Estimated by a model fitted to DFT

With ML-r2SCAN+rVV10, we obtain for rhombohedral GeTe(11-20) with a rhombohedral RbYS2(10-14) overlayer a work of separation of 0.44 J/m².

Calculations on rhombohedral MgCN2(01-12) with a tetragonal RbAlF4(100) overlayer with ML-r2SCAN+rVV10 yield a work of separation of 0.7 J/m².

Calculations on orthorhombic InGaN2(010) [wurtzite (10-10)] with a hexagonal TiB2(10-11) overlayer with ML-r2SCAN+rVV10 (remark: this method failed a lab check: work of separation) yield a work of separation of 2.6 J/m².

With ML-r2SCAN+rVV10, we obtain for Pmn21 WTe2(001) on F-43m InAs(110) (remark: this method failed a lab check: work of separation) a work of separation of 0.24 J/m².

With ML-r2SCAN+rVV10, we obtain for monoclinic Al2O3(100) with a cubic NaCl(110) overlayer a work of separation of 0.47 J/m².

With ML-r2SCAN+rVV10, we obtain for cubic ScN(100) with a cubic YPtSb(100) overlayer a work of separation of 1.24 J/m².

With ML-r2SCAN+rVV10, we obtain for trigonal CaI2(0001) with a tetragonal Pd4Se(100) overlayer (remark: this method failed a lab check: work of separation) a work of separation of 0.62 J/m².

With ML-r2SCAN+rVV10, we obtain for P3121 BaZnO2(01-12) on F-43m CdS(100) a work of separation of 1.07 J/m².

Calculations on orthorhombic Ti2Se(010) with a cubic LaZn(111) overlayer with ML-r2SCAN+rVV10 yield a work of separation of 2.29 J/m².

Calculations on I4/mcm CuAl2(110) on P6/mmm LaZn5(0001) with ML-r2SCAN+rVV10 yield a work of separation of 2.46 J/m².

Calculations on tetragonal NiSi3P4(100) with a cubic Al(100) overlayer with ML-r2SCAN+rVV10 (remark: this method failed a lab check: work of separation) yield a work of separation of 1.8 J/m².

With ML-r2SCAN+rVV10, we obtain for rhombohedral RbSmS2(10-14) with a cubic V(110) overlayer (remark: this method failed a lab check: work of separation) a work of separation of 1.96 J/m².

With ML-r2SCAN+rVV10, we obtain for P63/mmc V2AlC(0001) on Fm-3m Rb2PbCl6(111) (remark: this method failed a lab check: work of separation) a work of separation of 2.81 J/m².

Calculations on orthorhombic IrSi(101) with a hexagonal ZrB2(0001) overlayer with ML-r2SCAN+rVV10 yield a work of separation of 4.87 J/m².

With ML-r2SCAN+rVV10, we obtain for cubic LaMg2(100) with a trigonal Co2AlSi2(01-11) overlayer a work of separation of 2.43 J/m².

With ML-r2SCAN+rVV10, we obtain for P-4m2 Ga2AsP(100) [zincblende (110)] on P213 RuSi(110) a work of separation of 2 J/m².

With ML-r2SCAN+rVV10, we obtain for a Na(110)/Sr-terminated SrHfO3(010) stack (remark: this method failed a lab check: a work of adhesion's change between two substrates) a work of separation of 0.53 J/m².

With ML-r2SCAN+rVV10, we obtain for tetragonal AgAlSe2(101) with a cubic TlBr(100) overlayer a work of separation of 0.39 J/m².

With ML-r2SCAN+rVV10, we obtain for C2/m ZnV2O6(201) on R-3m RbNdO2(0001) a work of separation of 0.77 J/m².

Calculations on tetragonal Hf5Te4(110) with a tetragonal Pd4Se(110) overlayer with ML-r2SCAN+rVV10 yield a work of separation of 2.49 J/m².

With ML-r2SCAN+rVV10, we obtain for orthorhombic Ag5SbS4(110) with a tetragonal Ta2Ni(110) overlayer (remark: this method failed a lab check: work of separation) a work of separation of 3.18 J/m².

Calculations on hexagonal MoP(0001) with a cubic NbIr3(110) overlayer with ML-r2SCAN+rVV10 yield a work of separation of 5.52 J/m².

With ML-r2SCAN+rVV10, we obtain for cubic BAs(100) with a monoclinic ZrO2(11-1) overlayer a work of separation of 1.62 J/m².

Calculations on a Ti(0001)/PtCoO2(01−12) stack with ML-r2SCAN+rVV10 (remark: this method has passed no lab check, and failed one on pairs that react) yield a work of separation of 5.17 J/m².